These calculated values have been blurred a little, so none is exact

1. orthorhombic HfO2 (No. 29), N–Mg complex (N_{O}–Mg_{Hf}): approximate HSE06 (remark: the host may rearrange around Mg_Hf–N_O(0); Mg_Hf–N_O(-1) has rearranged away from the named sites; the host may rearrange around Mg_Hf–N_O(-1)) acceptor ionization energy (0/1−) 2.58 eV